At the ML-r2SCAN+rVV10 level, 2L-Mg2Al2Se5 (remark: this method failed a lab check) shows a work of adhesion of 0.239 J m-2. According to ML-r2SCAN+rVV10, 2L-MnAs2Te4 (remark: this method failed a lab check) has a work of adhesion of 0.332 J m-2. According to ML-r2SCAN+rVV10, 2L-MnY2Te4 (remark: this method failed a lab check) has a work of adhesion of 0.279 J m-2. According to ML-r2SCAN+rVV10, 2L-NaZr2O4(OH) (remark: this method failed a lab check) has a work of adhesion of 0.487 J m-2. According to ML-r2SCAN+rVV10, 2L-MnBi2Te2S2 (remark: this method failed a lab check) has a work of adhesion of 0.305 J m-2. At the ML-r2SCAN+rVV10 level, bilayer ZnF(OH) (remark: this method failed a lab check) shows a work of adhesion of 0.658 J m-2. At the ML-r2SCAN+rVV10 level, 2L-VSiTe3 (remark: this method failed a lab check) shows a work of adhesion of 0.290 J m-2. At the ML-r2SCAN+rVV10 level, 2L-MnSe2 (remark: this method failed a lab check) shows a work of adhesion of 0.316 J m-2.